{"formula": "ZnBe₂Se₃", "sg": "Cmc2₁, orthorhombic", "xc": "ML-r²SCAN", "largest longitudinal piezoelectric charge coefficient [pC/N]": 1}
{"formula": "Rb₆HgSe₄", "sg": "P6₃mc, hexagonal", "xc": "ML-r2SCAN+rVV10 and r2SCAN", "largest longitudinal piezoelectric charge coefficient [pC/N]": 38}
{"formula": "Zn₃Ag₆HgPb₄F₃₄", "sg": "I422, tetragonal", "xc": "ML-r²SCAN", "largest longitudinal piezoelectric charge coefficient [pC/N]": 1}
{"formula": "SrY₂F₈", "sg": "C2, monoclinic", "xc": "ML-r²SCAN", "largest longitudinal piezoelectric charge coefficient [pC/N]": 9}
{"formula": "SrCaBeSbAs", "sg": "Cmc2₁, orthorhombic", "xc": "ML-r2SCAN+rVV10 and r2SCAN", "largest longitudinal piezoelectric charge coefficient [pC/N]": 9}
{"formula": "ZnCd₂Se₂S", "sg": "Cmc2₁, orthorhombic", "xc": "ML-r2SCAN+rVV10 and r2SCAN", "largest longitudinal piezoelectric charge coefficient [pC/N]": 6}
{"formula": "KHTeOCl₄", "sg": "P2₁, monoclinic", "xc": "ML-r²SCAN", "largest longitudinal piezoelectric charge coefficient [pC/N]": 10}
{"formula": "Sc6MgSn2S14", "sg": "P3", "xc": "ML-r²SCAN", "largest longitudinal piezoelectric charge coefficient [pC/N]": 6}
{"formula": "NiScTeO6", "sg": "P42nm", "xc": "ML-r2SCAN+U and HSE06", "largest longitudinal piezoelectric charge coefficient [pC/N]": 6}
{"formula": "LaScZr₂O₇", "sg": "C2, monoclinic", "xc": "ML-r²SCAN", "largest longitudinal piezoelectric charge coefficient [pC/N]": 13}
{"formula": "Ra₂Ag₂SSeF₂", "sg": "P4mm, tetragonal", "xc": "ML-r²SCAN", "largest longitudinal piezoelectric charge coefficient [pC/N]": 1}
{"formula": "SrSiP₂", "sg": "P2₁2₁2₁, orthorhombic", "xc": "ML-r²SCAN", "largest longitudinal piezoelectric charge coefficient [pC/N]": 8}
{"formula": "SnSe", "sg": "R3m, rhombohedral", "xc": "ML-r2SCAN+rVV10 and r2SCAN", "largest longitudinal piezoelectric charge coefficient [pC/N]": 69}
{"formula": "Gd₂VO₄(PO₄)", "sg": "I-4m2, tetragonal", "xc": "ML-r²SCAN", "largest longitudinal piezoelectric charge coefficient [pC/N]": 2}
{"formula": "Ba₂Na₂Zn₂Ge₂S₁₁", "sg": "Cc, monoclinic", "xc": "ML-r2SCAN+rVV10 and r2SCAN", "largest longitudinal piezoelectric charge coefficient [pC/N]": 12}
{"formula": "Ag₂HgGeS₄", "sg": "I-42m, tetragonal", "xc": "ML-r²SCAN", "largest longitudinal piezoelectric charge coefficient [pC/N]": 12}
{"formula": "SrCa3Ge2", "sg": "Pmc21", "xc": "ML-r²SCAN", "largest longitudinal piezoelectric charge coefficient [pC/N]": 6}
{"formula": "Sc₂OsSi", "sg": "F-43m, cubic", "xc": "ML-r²SCAN", "largest longitudinal piezoelectric charge coefficient [pC/N]": 10}
{"formula": "K2Sr4B3O7F5", "sg": "P212121", "xc": "ML-r²SCAN", "largest longitudinal piezoelectric charge coefficient [pC/N]": 1}
{"formula": "SrCaZnSbAs", "sg": "Cmc21", "xc": "ML-r2SCAN+rVV10 and r2SCAN", "largest longitudinal piezoelectric charge coefficient [pC/N]": 9}
{"formula": "K₂PaTaO₆", "sg": "P4mm, tetragonal", "xc": "ML-r²SCAN", "largest longitudinal piezoelectric charge coefficient [pC/N]": 9}
{"formula": "MgNi3O4", "sg": "Ama2", "xc": "ML-PBEsol+U", "largest longitudinal piezoelectric charge coefficient [pC/N]": 1}
{"formula": "ordered Hf₀.₅Zr₀.₅O₃", "sg": "Pm, monoclinic", "xc": "ML-r2SCAN+rVV10 and r2SCAN", "largest longitudinal piezoelectric charge coefficient [pC/N]": 4}
{"formula": "CdZnTeSe", "sg": "R3m, rhombohedral", "xc": "ML-r2SCAN+rVV10 and r2SCAN", "largest longitudinal piezoelectric charge coefficient [pC/N]": 2}